{"compound": "Ni2IrRuF12 (10-14) surface", "space_group": "No. 148", "method": "ML-r2SCAN+U", "estimated surface band gap [eV]": 0.15}
{"compound": "Be6V5SiRu", "space_group": "No. 71", "method": "ML-r²SCAN", "σ_abs/V for a small spherical nanoparticle in water at λ = 700–1350 nm [μm²/μm³]": 4.11}
{"compound": "La7Pd3", "space_group": "No. 186", "method": "ML-r²SCAN", "lightness (L*)": 84.0}
{"compound": "NaInBr4", "space_group": "Pnna", "method": "ML-r2SCAN+rVV10 and r2SCAN", "total IR intensity [km/mol]": 509}
{"compound": "CsCl(110)/ThNiSn(110)", "method": "ML-r2SCAN+rVV10 with HSE06 band edges", "conduction band offset (CsCl relative to ThNiSn) [eV]": 1.59}
{"compound": "Cs2MgBr3Cl", "space_group": "No. 71", "method": "ML-r2SCAN+rVV10", "valence-band separation Ev1 − Ev2 [eV]": 0.014}
{"compound": "silver antimony selenide", "space_group": "No. 62", "method": "ML-r2SCAN+rVV10", "estimated lowest direct bandgap including spin-orbit interaction [eV]": 1.06}
{"compound": "Na14Pt2O9", "space_group": "No. 147", "method": "ML-r2SCAN+U", "isochoric specific heat capacity (298 K) [J/(g K)]": 0.605}